Machine-learning estimates, not calculations

compound & method & remark & work of separation [J/m²] \\
\hline
cubic ScS (100) grown on cubic Cs$_2$TeCl$_6$ (111) & ML-predicted r2SCAN+rVV10 & this method failed a lab check: work of separation & 0.97 \\
orthorhombic Sr$_3$GeO (001) grown on cubic InAs (110) & ML-predicted r2SCAN+rVV10 & - & 1.27 \\
Pm-3n Mo3Si(110) on Pm-3m MgPd(100) & ML-predicted r2SCAN+rVV10 & - & 3.88 \\
body-centered cubic Li (100) grown on orthorhombic ZrGe$_2$ (010) & ML-predicted r2SCAN+rVV10 & - & 2.4 \\
monoclinic YNbO$_4$ (010) grown on TiO$_2$ (101) [I4$_1$/amd] & ML-predicted r2SCAN+rVV10 & - & 0.5 \\
NiAl (110)/NaCl (001) interface & ML-predicted r2SCAN+rVV10 & this method failed a lab check: a work of adhesion's change between two substrates & 0.34 \\
cubic CaF$_2$ (111) grown on trigonal Tm$_2$O$_2$S (0001) & ML-predicted r2SCAN+rVV10 & - & 1.53 \\
cubic AuZn (111) grown on tetragonal ZrH$_2$ (101) & ML-predicted r2SCAN+rVV10 & - & 2.05 \\
P-3m1 SrMg2Sb2(0001) on Fm-3m PbF2(110) & ML-predicted r2SCAN+rVV10 & - & 0.97 \\
Cmcm VB(111) on Pnma Ni3B(010) & ML-predicted r2SCAN+rVV10 & - & 5.44 \\
P6/mmm NbAu2(10-10) on P-3m1 Ni2In3(01-11) & ML-predicted r2SCAN+rVV10 & - & 3.15 \\
I-42d CuInSe2(110) on Pnma SrSnO3(001) & ML-predicted r2SCAN+rVV10 & - & 1.15 \\
Pm-3m SrHg(110) on Fm-3m TaN(100) & ML-predicted r2SCAN+rVV10 & - & 1.29 \\
Pm-3m AuZn(110) on R-3m KErTe2(10-14) & ML-predicted r2SCAN+rVV10 & this method failed a lab check: work of separation & 0.92 \\
Pm-3m NdCd(110) on Pm-3m LuMg(110) & ML-predicted r2SCAN+rVV10 & - & 2.22 \\
cubic CoAl (110) grown on cubic ZrMo$_2$ (110) & ML-predicted r2SCAN+rVV10 & - & 4.21 \\
orthorhombic Cu$_3$Ge (001) grown on tetragonal MgSiAs$_2$ (110) & ML-predicted r2SCAN+rVV10 & this method failed a lab check: work of separation & 1.36 \\
Pm-3m BaNbO3(100) on Im-3m Na(110) & ML-predicted r2SCAN+rVV10 & - & 0.69 \\
P3112 V6C5(0001) on P6/mmm CoSn(0001) & ML-predicted r2SCAN+rVV10 & - & 5.26 \\
Im-3m Mo(111) on Pm-3n Nb3Sn(100) & ML-predicted r2SCAN+rVV10 & - & 4.77 \\
Zr (0001)/Ta-terminated Ta$_2$N (10$\bar{1}$1) interface & ML-predicted r2SCAN+rVV10 & this method has passed no lab check, and failed one on pairs that react & 4.48 \\
cubic ThN (100) grown on trigonal Li$_2$ZrF$_6$ (10$\bar{1}$1) & ML-predicted r2SCAN+rVV10 & this method failed a lab check: work of separation & 0.86 \\
tetragonal barium titanate (110)/lanthanum chromite (001) & ML-predicted r2SCAN+rVV10 & - & 3.29 \\
rhombohedral Ti$_5$Al$_2$C$_3$ (0001) grown on tetragonal Sr$_2$ZnN$_2$ (001) & ML-predicted r2SCAN+rVV10 & this method failed a lab check: work of separation & 2.26 \\